A fitted model's guesses for materials that may not exist:

We ran ML-r²SCAN on orthorhombic O4PuZn (Cmmm, No. 65) and found that its predicted band-gap energy (incl. SOC) is 0.6 eV.

We ran ML-r²SCAN on Ca2Al3AgGeIr (R3m) and found that its predicted band-gap energy (incl. SOC) is 0.0 eV.

We ran ML-r²SCAN on tetragonal Fe3O16SbTa3Y (I41md, No. 109) and found that its predicted band-gap energy (incl. SOC) is 1.8 eV.

When Zn2SiO3F2 (P4/nmm) is calculated with ML-HSE06, the predicted band-gap energy (incl. SOC) is 5.3 eV.